Surrogate-model predictions

{"compound": "BaF2 (111) with a Ba (110) overlayer", "method": "ML-estimated r2SCAN+rVV10", "remark": "this method failed a lab check: a work of adhesion's change between two substrates", "work of separation [J/m²]": 0.44}
{"compound": "Fm-3m NdSe(100) on Pm-3m MgAg(110)", "method": "ML-estimated r2SCAN+rVV10", "work of separation [J/m²]": 1.08}
{"compound": "CrB4 (100) (Pnnm) on ScPt (110) (Pm-3m)", "method": "ML-estimated r2SCAN+rVV10", "work of separation [J/m²]": 3.86}
{"compound": "LaZn5 (0001) (P6/mmm) on CaMg2N2 (0001) (P-3m1)", "method": "ML-estimated r2SCAN+rVV10", "remark": "this method failed a lab check: work of separation", "work of separation [J/m²]": 1.33}
{"compound": "Ir (100) (Fm-3m) on CuAu (110) (P4/mmm)", "method": "ML-estimated r2SCAN+rVV10", "work of separation [J/m²]": 4.26}
{"compound": "Pd5B2 (100) (C2/c) on CuAl2 (110) (I4/mcm)", "method": "ML-estimated r2SCAN+rVV10", "work of separation [J/m²]": 3.56}
{"compound": "PdSi (011) with a Ca (111) overlayer", "method": "ML-estimated r2SCAN+rVV10", "remark": "this method has passed no lab check, and failed one on pairs that react", "work of separation [J/m²]": 2.54}
{"compound": "Ni3Ge (111) (Pm-3m) on Hf3Te2 (001) (I4/mmm)", "method": "ML-estimated r2SCAN+rVV10", "work of separation [J/m²]": 0.96}
{"compound": "NiS (02-21) (R3m) on Co2AlSi2 (11-20) (P-3m1)", "method": "ML-estimated r2SCAN+rVV10", "work of separation [J/m²]": 2.07}
{"compound": "ErMg (111) (Pm-3m) on Rb2PtC2 (11-20) (P-3m1)", "method": "ML-estimated r2SCAN+rVV10", "remark": "this method failed a lab check: work of separation", "work of separation [J/m²]": 1.49}
{"compound": "ZrMo2 (100) (Fd-3m) on Nb (100) (Im-3m)", "method": "ML-estimated r2SCAN+rVV10", "work of separation [J/m²]": 4.96}
{"compound": "TaIr3 (110) (Pm-3m) on RuS2 (100) (Pa-3)", "method": "ML-estimated r2SCAN+rVV10", "remark": "this method failed a lab check: work of separation", "work of separation [J/m²]": 2.82}